Properties predicted by machine learning for real and hypothetical materials (not calculations)

Calculations on Si–Ba–Al–Mg–O glass (17.3 at.% Si, 9.4 at.% Ba, 8.3 at.% Al, 4.3 at.% Mg and 60.7 at.% O) with ML-r2SCAN+rVV10 (remark: a learned potential made the glass) yield a ρ of 3.47 g/cm^3.
With ML-r2SCAN+rVV10 with HSE06 band edges, we obtain for Fm-3m LaP (100) on top of Fm-3m PbTe (110) a valence band offset (LaP relative to PbTe) of 0.17 eV.